Estimated by a model fitted to DFT

molybdenite (MoS2) (space group P63/mmc), K interstitial defect paired with a substitutional Re impurity at the Mo site / ML-predicted HSE06 hybrid DFT / E_bind (Re_Mo⁰ + K_i⁺ + e⁻ -> (Re_Mo-K_i)⁰, positive if bound): -0.04 eV
rhombohedral perovskite AlLaO3, substitutional Ti impurity at the La site paired with a substitutional C impurity at the O site / estimated HSE06 hybrid DFT / E_bind (C_O⁻ + Ti_La⁰ -> (C_O-Ti_La)⁻, positive if bound): 1.25 eV
periclase (MgO), Co interstitial defect paired with a substitutional Al impurity at the Mg site / ML-estimated HSE06 hybrid DFT / E_bind (Al_Mg⁺ + Co_i³⁺ -> (Al_Mg-Co_i)⁴⁺, positive if bound): -1.04 eV
cuprite Cu2O, vacant O site paired with a substitutional Mo impurity at the Cu site / ML-predicted HSE06 hybrid DFT / E_bind (EF at midgap, positive if bound): 0.08 eV